According to ML-r2SCAN+rVV10, TiO2(112) [I41/amd] covered by tetragonal FeF2(110) (remark: this method failed a lab check) has a work of separation W_sep of 1.38 J/m2.
At the ML model of a learned potential level, a-Ge0.13Sb0.21S0.66 shows a volumetric mass density of 3.30 g/cc.